Neural-network predictions for real and hypothetical materials.

With ML-r²SCAN, we obtain for the silicon–hafnium anti-site defect pair in orthorhombic Hf₅Si₃ [Pnma, no. 62] (charge: 0) a formation energy of a pair of neighbouring anti-site defects of 4.37 eV.